Machine-learning estimates, not calculations

crystal	theory	remark	result
Ba(110)/MoSi2(110) interface	ML-r2SCAN+rVV10	this method has passed no lab check, and failed one on pairs that react	separation work 1.85 J/m^2
P42/mnm MgF2(110) on F-43m DyNiSb(110)	ML-r2SCAN+rVV10	-	ideal work of separation (W_sep) 0.96 J/m^2
cubic HfRu(100) with a CrSi2-type NbGe2(10-10) overlayer	ML-r2SCAN+rVV10	-	ideal work of separation (W_sep) 4.09 J/m^2
bct In(101) with a monoclinic TaSb2(10-1) overlayer	ML-r2SCAN+rVV10	-	ideal work of separation (W_sep) 0.92 J/m^2
cubic BAs(111)A with a cubic RhSi(111) overlayer	ML-r2SCAN+rVV10	this method failed a lab check: work of separation	ideal work of separation (W_sep) 3.43 J/m^2
Zr(0001)/La2SiO5(−101) interface	ML-r2SCAN+rVV10	this method failed a lab check: a work of adhesion's change between two substrates	separation work 1.65 J/m^2
cuprite Cu2O(111) with a cubic CoCr2O4(111) overlayer	ML-r2SCAN+rVV10	-	ideal work of separation (W_sep) 1.37 J/m^2
orthorhombic CaZrO3(100) with a cubic ZrRh3(110) overlayer	ML-r2SCAN+rVV10	this method failed a lab check: work of separation	ideal work of separation (W_sep) 2.31 J/m^2
cubic GaP(110) with a cubic LaCd(110) overlayer	ML-r2SCAN+rVV10	this method failed a lab check: work of separation	ideal work of separation (W_sep) 2.02 J/m^2
SiO2(100) [P41212] with a hexagonal Ru(0001) overlayer	ML-r2SCAN+rVV10	this method failed a lab check: work of separation	ideal work of separation (W_sep) 2.26 J/m^2
NaCl-type NdTe(100) with a cubic NbN(100) overlayer	ML-r2SCAN+rVV10	-	ideal work of separation (W_sep) 1.32 J/m^2
tetragonal CdAs2(110) with an orthorhombic FeSe2(001) overlayer	ML-r2SCAN+rVV10	-	ideal work of separation (W_sep) 0.92 J/m^2
monoclinic TiO(20-1) with a body-centered cubic V(100) overlayer	ML-r2SCAN+rVV10	-	ideal work of separation (W_sep) 4.47 J/m^2
cubic Si(100) with a B2 SmRh(100) overlayer	ML-r2SCAN+rVV10	this method failed a lab check: work of separation	ideal work of separation (W_sep) 3.93 J/m^2
orthorhombic LaScO3(001) with a tetragonal Cu2ZnGeSe4(001) overlayer	ML-r2SCAN+rVV10	-	ideal work of separation (W_sep) 0.78 J/m^2
Pm-3m Pd3Sn(100) on P63mc BeO(10-10)	ML-r2SCAN+rVV10	this method failed a lab check: work of separation	ideal work of separation (W_sep) 1.19 J/m^2
Ag(001)/TaC(110) interface	ML-r2SCAN+rVV10	this method has passed no lab check, and failed one on pairs that react	separation work 2.5 J/m^2
Pm-3m TbHg(111) on Pm-3m Fe4N(111)	ML-r2SCAN+rVV10	-	ideal work of separation (W_sep) 3.45 J/m^2
hexagonal Mg(10-10) with a D03 Fe3Si(111) overlayer	ML-r2SCAN+rVV10	-	ideal work of separation (W_sep) 1.99 J/m^2
I41/amd Sn(100) on Pnma GdScO3(110)	ML-r2SCAN+rVV10	this method failed a lab check: work of separation	ideal work of separation (W_sep) 0.62 J/m^2
Al(001)/Ni2Si(100) interface	ML-r2SCAN+rVV10	this method has passed no lab check, and failed one on pairs that react	separation work 3.1 J/m^2
hexagonal MgB2(0001) with a hexagonal close-packed Lu(10-11) overlayer	ML-r2SCAN+rVV10	-	ideal work of separation (W_sep) 5.25 J/m^2
face-centered cubic Au(100) with a D019 Ti3Al(10-10) overlayer	ML-r2SCAN+rVV10	-	ideal work of separation (W_sep) 3.91 J/m^2
cubic AlP(100) with a cubic Ba3SnO(100) overlayer	ML-r2SCAN+rVV10	this method failed a lab check: work of separation	ideal work of separation (W_sep) 2.13 J/m^2